## InSb (P63mc), (10-10) surface
ML-r2SCAN+rVV10 results
surface energy: 0.49 J/m²

## (01-12)-oriented Zr6GeN surface (No. 166)
ML-r2SCAN meta-GGA results
surface energy: 1.76 J/m²

## (210)-oriented Pd4AlSi surface (No. 62)
ML-r2SCAN meta-GGA results
surface energy: 1.51 J/m²

## Y8NbNi7Bi8 (F-43m), (110) surface
ML-r2SCAN meta-GGA results
surface energy: 1.09 J/m²

## (107)-oriented Mg3Ga4Si8C12 surface (No. 107)
ML-r2SCAN meta-GGA results
surface energy: 1.97 J/m²

## (0001)-oriented Ba2RuPtGa6 surface (No. 166)
ML-r2SCAN meta-GGA results
surface energy: 0.84 J/m²

## (0001)-oriented Tl6ZnSi2 surface (No. 166)
ML-r2SCAN meta-GGA results
surface energy: 0.22 J/m²

## (1-10)-oriented Ni5(AgO4)4 surface (No. 2)
ML-r2SCAN meta-GGA results
surface energy: 0.74 J/m²

## In5Os4Ge10 (P4/mbm), (310) surface
ML-r2SCAN meta-GGA results
surface energy: 1.13 J/m²

## (10-10)-oriented Tm10In3P3 surface (No. 189)
ML-r2SCAN+rVV10 results
surface energy: 1.42 J/m²

## (0001)-oriented Sc2Fe3Ir surface (No. 166)
ML-r2SCAN meta-GGA results
surface energy: 2.28 J/m²

## (100)-oriented Hf3AuN surface (No. 221)
ML-r2SCAN+rVV10 results
surface energy: 2.14 J/m²